Within ML-r2SCAN+rVV10 with HSE06 band edges, chromia(01-12) (R-3c) with a copper(100) (Fm-3m) overlayer (remark: this method failed a lab check) is found to have an n-type barrier height of 1.8 eV.
thulium oxide (110) (Ia-3) with a Ti3Se4(10-10) (P63/m) overlayer was studied in ML-r2SCAN+rVV10 with HSE06 band edges (remark: this method failed a lab check; 4f levels left out), where its n-type barrier height equals 1.4 eV.
I4/mmm SrGa4(101) on C2/m HgMgO2(11-1) was studied in ML-r2SCAN+rVV10 with HSE06 band edges (remark: this method failed a lab check), where its n-type barrier height equals 0.4 eV.
P63/mmc Dy(10-10) on F-43m GaSb(111)A, fit 3 was studied in ML-r2SCAN+rVV10 with HSE06 band edges (remark: this method failed a lab check; 4f levels left out), where its n-type barrier height equals 0.4 eV.